Neural-network predictions for known or invented materials

We ran ML-hybrid DFT (HSE06) on tetragonal Cs₂CdSnSe₄ (I4̄2m) and found that its predicted VBM–CBM gap is 2.76 eV. When cubic Ra₂AuP (Fm3̄m) is calculated with ML-hybrid DFT (HSE06), the predicted VBM–CBM gap is 1.13 eV. When orthorhombic Cs₃Li₃Pa₃B₂₈Se₁₉ (Cmcm) is calculated with ML-hybrid DFT (HSE06), the predicted VBM–CBM gap is 0.19 eV. When monoclinic PbGe₃O₄ (Pm) is calculated with ML-hybrid DFT (HSE06), the predicted VBM–CBM gap is 2.24 eV. We ran ML-hybrid DFT (HSE06) on Se20S3 (Pc) and found that its predicted VBM–CBM gap is 1.96 eV. We ran ML-hybrid DFT (HSE06) on LaMg7Ti12O28 (P-1) and found that its predicted VBM–CBM gap is 1.56 eV. When NiMnO3 (Pnna) is calculated with ML-hybrid DFT (HSE06), the predicted VBM–CBM gap is 2.97 eV. When monoclinic Bi₇TiSb₂₄Se₄₈ (Cm) is calculated with ML-hybrid DFT (HSE06), the predicted VBM–CBM gap is 0.96 eV.